Calculated results with some random noise added

## monoclinic HfO2, (Ca_Hf + Mg_Hf) complex
approximate HSE results
remark: the host may rearrange around Ca_Hf–Mg_Hf(0); the host may rearrange around Ca_Hf(0)
E_bind (isolated defects minus complex) for neutral pair from neutral constituents: 0.92 eV

## θ-Al2O3, (F_O + v_O) complex
approximate HSE results
(0/-) charge transition level above the VBM: 5.82 eV

## 4H-SiC, (B_C + v_Si) complex
approximate HSE results
remark: B_C–v_Si(-1) can rearrange into a lower defect; B_C–v_Si can rearrange into a lower defect; v_Si can rearrange into a lower defect
E_bind (isolated defects minus complex) for E_F = E_v + E_g/2: 0.86 eV

## alpha-quartz SiO2, (N_O + N_O) complex
approximate HSE results
(-/2-) charge transition level above the VBM: 4.84 eV

## alpha-GaN, (S_N + F_i) complex
approximate HSE results
remark: F_i can rearrange into a lower defect
E_bind (isolated defects minus complex) for neutral pair from neutral constituents: 3.3 eV